* CaAl2Si2 (I4/mmm): ML-PBEsol predicted E<sub>g</sub> 0.00 eV
* CuAs<sub>3</sub> (Im-3): ML-r2SCAN predicted E<sub>g</sub> 0.00 eV
* K<sub>3</sub>HTe<sub>2</sub>O<sub>8</sub> (C2/c): ML-r2SCAN predicted E<sub>g</sub> 3.31 eV
* Cs<sub>6</sub>Rb<sub>2</sub>BaGe<sub>2</sub>O<sub>9</sub> (P-1): ML-r2SCAN predicted E<sub>g</sub> 2.98 eV
* NdNbO<sub>4</sub> (neodymium niobate) (P2<sub>1</sub>/c): ML-r2SCAN+rVV10 (remark: 4f levels left out) predicted E<sub>g</sub> 3.81 eV
* ReFePt<sub>6</sub> (P4/mmm): ML-r2SCAN predicted E<sub>g</sub> 0.00 eV
* Ba<sub>3</sub>MnPd<sub>4</sub>Pt<sub>9</sub> (Pmmn): ML-r2SCAN predicted E<sub>g</sub> 0.00 eV
* Ce<sub>3</sub>Cu<sub>2</sub>NiSb<sub>6</sub> (F-43m): ML-r2SCAN predicted E<sub>g</sub> 0.00 eV